Formula, Space group, Case, Theory, Remark, Result
triclinic Fe2InSnO6, P1, "(1-10) facet, from the bulk band edges", ML-hybrid DFT (HSE06), -, ionization potential 5.76 eV
monoclinic Si(CO3)2, P21/c, point defect Li_i, ML-hybrid DFT (HSE06), further charges may be stable, E(+1/0) - E_VBM 5.43 eV
cubic Sr6ZrO8, Fm-3m, point defect Li_Sr, ML-DD-RSH-CAM, further charges may be stable, E(0/−1) - E_VBM 2.26 eV
Tl(0001)/KCl(110) interface, -, -, ML-r2SCAN+rVV10 with HSE06 band edges, -, Φ_Bn 2.48 eV
monoclinic RhZn2Ga, P21/m, -, ML-DFT (r2SCAN), -, bulk modulus B 134 GPa
"Ca0.5Pb0.5Zr0.75Hf0.25O3/PbSnO3 heterojunction, coherently strained to (001)-oriented BaHf0.75Sn0.25O3", -, -, an ML model of a dielectric-dependent hybrid + SOC, this method failed a lab check, band offset CBM(PbSnO3) − CBM(Ca0.5Pb0.5Zr0.75Hf0.25O3) -1.87 eV
orthorhombic YBi2WO8, Cmmm, -, ML-DFT (r2SCAN), -, bulk modulus B 142 GPa
KAlSiS4, Pnma, (010) surface, ML-DFT (r2SCAN), -, ionization potential 5.61 eV
LiInGe2As4, I-4, Er on Li's site, "an ML model of the study of a defect (r2SCAN, against HSE06's band edges)", further charges may be stable, "E_form (mid-gap Fermi level, growth conditions favoring the defect) 2.20 eV"
monolayer antimonene on Au(100), -, -, ML-r2SCAN+rVV10 with HSE06 band edges, this method failed a lab check, Φ_Bn 0.79 eV
Ge(110)–Nb3In interface, -, -, ML-r2SCAN with HSE06 band edges, this method failed a lab check, Φ_Bn 0.51 eV
"Al0.0625Ga0.9375As0.0625Sb0.9375/GaSb heterojunction, coherently strained to (001)-oriented InP", -, -, ML-HSE06 + SOC, this method failed a lab check, band offset VBM(Al0.0625Ga0.9375As0.0625Sb0.9375) − VBM(GaSb) -0.07 eV